formula & space group & system & method & remark & result \\
\hline
cubic N8 Nb1 Ti7 & #225 & - & ML-r2SCAN & - & mean linear CTE at room temperature 7.5 ppm/K \\
monoclinic Ce1 F7 Ge1 & #11 & - & ML-r2SCAN & - & high-frequency relative permittivity 2.41 \\
tetragonal In1 Ni6 Pd9 & #123 & (101) surface plane & ML-r²SCAN+rVV10 & - & E_surf 2.03 J m-2 \\
Fm-3m SrCl2(110) on Pbcm TlF(001) & - & - & ML-r²SCAN+rVV10 & this method failed a lab check & work of separation W_sep 0.44 J m-2 \\